* amorphous Zn0.34Ga0.27In0.21Al0.18Ox: ML-r²SCAN (remark: a learned potential made the glass) static dielectric constant 12.2
* Nb0.37Ti0.32Ba0.31O1.88 glass: ML-r²SCAN (remark: a learned potential made the glass) static dielectric constant 19.2